All values below are estimates from a machine-learned model of what the named method would give, not calculations or measurements. Some random noise has been added.

For the As-on-Se substitution in the first coordination shell of Pt occupying one W site in monolayer WSe2 (remark: all defects neutral), ML-estimated HSE06 gives the pair binding energy as about 0.8 eV.
For In on a host lattice site in the interfacial region of SrSi/Si(110) (remark: an idealized interface), ML-estimated r2SCAN gives the dopant segregation energy (positive if the dopant prefers the semiconductor interior to every interface site) as -1.6 eV.
In the case of a layer of Rh(111) on a substrate of rutile-type TiO2(101) with 10.0 atoms of S per square nanometre sandwiched between them (remark: not checked against measurements), the interfacial work of separation from ML-estimated r2SCAN is 0.0 J/m2.
For a vacancy whose nearest neighbours include one Mg in Ge (Fd-3m) after capturing an interstitial W atom, the attachment energy (one extra neutral interstitial joining a neutral cluster, positive if bound) expected from ML-estimated HSE06 is about 2.65 eV.
